These calculated values have been blurred a little, so none is exact.

The approximate r²SCAN+rVV10 value of the W_sep for iridium (111)/carbon (0001) (graphite structure) (remark: this method failed its lab check) is 0.65 J m-2.
[approximate r2SCAN] The lowest calculated energy vs. the NN pair (charge 0, separation 4.77 Å) for the F_S–N_S pair in 2H-MoS2 is about 0.95 eV.
If you need the grain-boundary segregation free energy ΔG_seg for Sc in Ni at 850 K, approximate r2SCAN gives about -0.8 eV.
The approximate r2SCAN association energy (F_O^{-1} + Zr_Y^{0} → (F_O–Zr_Y)^{-1}, isolated defects minus complex) for the F_O–Zr_Y pair in cubic Y2O3 is about 0.6 eV.
The metastable (−1/−2) thermodynamic transition level above the valence band edge obtained with approximate r2SCAN for a vacancy of As next to a vacancy of Ga in zinc-blende GaAs (F-43m) is about 0.57 eV.
Entry for Ir3Be on amorphous SiO2 (remark: a learned potential made the glass): approximate r2SCAN work of separation with slabs frozen at the interface geometry = about 1.53 J m-2.
[approximate r²SCAN with HSE06 band edges] The p-type Schottky barrier height for a Pt3Re gate on a-ZrO2 (remark: a learned potential made the glass; doubtful) is 3.51 eV.
For P for Si in plane 2 (site 1, with 4 Si as neighbours) at a contact of amorphous Ni0.50Si0.50 on Si, sample 3, the electron barrier height shift expected from approximate r²SCAN (Ansatz, on VASP's structure, k points: 4) is -0.56 eV.
Note on the F_O–Nb_Hf pair in monoclinic HfO2 (#14) (remark: some electrons of F_O–Nb_Hf(-3) may be the host's own): (0/−3) thermodynamic transition level above the valence band edge with approximate PBE0 is about 5.5 eV.
Approximate r2SCAN association energy (Be_Ga^{-1} + F_i^{0} → (Be_Ga–F_i)^{-1}, isolated defects minus complex) for Be on Ga's site next to interstitial F in wurtzite GaN (P63mc) (remark: Be_Ga–F_i can rearrange into a lower defect; F_i can rearrange into a lower defect): 0.8 eV.
What does approximate r²SCAN+rVV10 with HSE06 band edges give for the band offset VBM(HgCdTe2) − VBM(Mg2Ge) of P-4m2 HgCdTe2(001) [zincblende (100)] on Fm-3m Mg2Ge(110)? about -1.34 eV.
The entry for Ga substituting for Ge or Si at the Ge/Si(110) heterointerface (impurity sheet density 1.59×10¹⁴ cm⁻²) records the approximate r2SCAN E_seg (from bulk Si) as -0.46 eV.
